Machine-learning estimates, not calculations

## wurtzite ZnO, Al on Zn's site next to C on O's site
surrogate HSE06 results
remark: shallow levels aren't counted
transition level below conduction band (+3/+1): 2.28 eV

## bixbyite Y2O3, La_Y-Mn_Y complex
estimated HSE06 results
remark: shallow levels aren't counted
charge transition level (-1/-2) below the conduction band minimum: 0.36 eV

## 4H-SiC, nearest-neighbor pair of a Zn atom occupying a Si site and substitutional Sc on the Si sublattice
ML-estimated HSE06 results
remark: shallow levels aren't counted
0/-1 transition level relative to the CBM (downward): 2.76 eV

## polar orthorhombic HfO2 (Pca21), nearest-neighbor pair of a Te_O substitution and Mg on the Hf site
ML-predicted HSE06 results
remark: shallow levels aren't counted
+2/0 transition level relative to the CBM (downward): 4.18 eV

## monoclinic ZrO2, substitutional Al on the Zr site and Si on the Zr sublattice on neighbouring sites
ML-HSE06 results
remark: shallow levels aren't counted
transition level below conduction band (+2/+1): 4.78 eV

## wurtzite AlN, nearest-neighbour pair of Al at an interstitial site and one Fe atom in an interstitial position
surrogate HSE06 results
remark: shallow levels aren't counted
+1/-1 level below the conduction band minimum: 0.62 eV

## α-Al2O3, P occupying one Al site and Ga on the Al sublattice on neighbouring sites
ML-estimated HSE06 results
remark: shallow levels aren't counted
transition level below conduction band (+2/0): 3.28 eV

## zinc-blende GaSb, extra F atom between lattice sites adjacent to the Ni interstitial
surrogate HSE06 results
remark: shallow levels aren't counted
transition level below conduction band (+1/-1): 0.7 eV

## beta-Si₃N₄, interstitial vanadium atom adjacent to an aluminum-for-silicon substitution
ML-estimated hybrid DFT (HSE06) results
remark: shallow levels aren't counted
(-/2-) defect level below the bottom of the conduction band: 0.32 eV

## HfZrO4 (Pc), Sb on the Hf sublattice next to N on the O sublattice, an ordered alloy
surrogate HSE06 results
remark: shallow levels aren't counted
charge transition level (+4/+2) below the conduction band minimum: 4.04 eV

## CuAu-I ordered InGaAs2, substitutional Be on the Ga sublattice paired with a Li atom occupying an In site, an ordered alloy
surrogate HSE06 results
remark: shallow levels aren't counted
0/-1 thermodynamic level below the CBM: 0.5 eV